Neural-network predictions for real and hypothetical materials

At the ML-r2SCAN meta-GGA level, a film of YSr on amorphous HfO2, with 4.5 interfacial O atoms per nm² (remark: a learned potential made the glass) shows a work per unit area to separate the interface without relaxation of 3.4 J m⁻².
At the ML-r2SCAN meta-GGA level, CdPt on amorphous SiO2 (remark: a learned potential made the glass) shows a work per unit area to separate the interface without relaxation of 0.4 J m⁻².
According to ML-r2SCAN meta-GGA, a film of crystalline Ir3TiC4 on amorphous Al2O3 (remark: a learned potential made the glass) has a work per unit area to separate the interface without relaxation of 1.6 J m⁻².
At the ML-r2SCAN meta-GGA level, Ga3Mo on amorphous HfO2 (remark: a learned potential made the glass) shows a work per unit area to separate the interface without relaxation of 0.8 J m⁻².
At the ML-r2SCAN meta-GGA level, Sn3Al on amorphous HfO2 (remark: a learned potential made the glass) shows a work per unit area to separate the interface without relaxation of 1.2 J m⁻².
At the ML-r2SCAN meta-GGA level, a film of CoW on amorphous HfO2, with 4.5 interfacial O atoms per nm² (remark: a learned potential made the glass) shows a work per unit area to separate the interface without relaxation of 2.9 J m⁻².
At the ML-r2SCAN meta-GGA level, a film of largely disordered Sr3Nb on amorphous ZrO2, with 7 interfacial O atoms per nm² (remark: a learned potential made the glass) shows a work per unit area to separate the interface without relaxation of 3.4 J m⁻².
According to ML-r2SCAN meta-GGA, a film of largely disordered ZnZr on amorphous Al2O3, with 2 interfacial O atoms per nm² (remark: a learned potential made the glass) has a work per unit area to separate the interface without relaxation of 3.3 J m⁻².
At the ML-r2SCAN meta-GGA level, a film of crystalline Ta3TiN4 on amorphous Al2O3, with 2 interfacial O atoms per nm² (remark: a learned potential made the glass) shows a work per unit area to separate the interface without relaxation of 2.2 J m⁻².
According to ML-r2SCAN meta-GGA, a film of AlRe on amorphous SiO2 (remark: a learned potential made the glass) has a work per unit area to separate the interface without relaxation of 0.9 J m⁻².
According to ML-r2SCAN meta-GGA, a film of Os3Al on amorphous SiO2 (remark: a learned potential made the glass) has a work per unit area to separate the interface without relaxation of 1.0 J m⁻².
According to ML-r2SCAN meta-GGA, a film of crystalline CdIr on amorphous ZrO2 (remark: a learned potential made the glass) has a work per unit area to separate the interface without relaxation of 1.4 J m⁻².
According to ML-r2SCAN meta-GGA, a film of Ru3Tl on amorphous Al2O3, with 2 interfacial O atoms per nm² (remark: a learned potential made the glass) has a work per unit area to separate the interface without relaxation of 1.3 J m⁻².
At the ML-r2SCAN meta-GGA level, Sr3Ta on amorphous ZrO2 (remark: a learned potential made the glass) shows a work per unit area to separate the interface without relaxation of 3.2 J m⁻².
According to ML-r2SCAN meta-GGA, a film of crystalline ReTaN2 on amorphous ZrO2, with 4.5 interfacial O atoms per nm² (remark: a learned potential made the glass) has a work per unit area to separate the interface without relaxation of 4.5 J m⁻².
According to ML-r2SCAN meta-GGA, a film of IrRu on amorphous ZrO2 (remark: a learned potential made the glass) has a work per unit area to separate the interface without relaxation of 2.2 J m⁻².
At the ML-r2SCAN meta-GGA level, a film of crystalline IrWN2 on amorphous HfO2 (remark: a learned potential made the glass) shows a work per unit area to separate the interface without relaxation of 1.9 J m⁻².
At the ML-r2SCAN meta-GGA level, a film of Hf3La on amorphous Al2O3 (remark: a learned potential made the glass) shows a work per unit area to separate the interface without relaxation of 2.9 J m⁻².
At the ML-r2SCAN meta-GGA level, a film of Fe3Ag on amorphous ZrO2 (remark: a learned potential made the glass) shows a work per unit area to separate the interface without relaxation of 0.8 J m⁻².
At the ML-r2SCAN meta-GGA level, a film of Os3Pt on amorphous ZrO2 (remark: a learned potential made the glass) shows a work per unit area to separate the interface without relaxation of 2.0 J m⁻².
According to ML-r2SCAN meta-GGA, a film of Cu3Ca on amorphous HfO2 (remark: a learned potential made the glass) has a work per unit area to separate the interface without relaxation of 2.3 J m⁻².
At the ML-r2SCAN meta-GGA level, a film of AuBe on amorphous Al2O3 (remark: a learned potential made the glass) shows a work per unit area to separate the interface without relaxation of 2.2 J m⁻².
According to ML-r2SCAN meta-GGA, a film of largely disordered LuPt on amorphous HfSiO4, with 7 interfacial O atoms per nm² (remark: a learned potential made the glass) has a work per unit area to separate the interface without relaxation of 2.8 J m⁻².
At the ML-r2SCAN meta-GGA level, a film of CrHf on amorphous ZrO2, with 4.5 interfacial O atoms per nm² (remark: a learned potential made the glass) shows a work per unit area to separate the interface without relaxation of 4.0 J m⁻².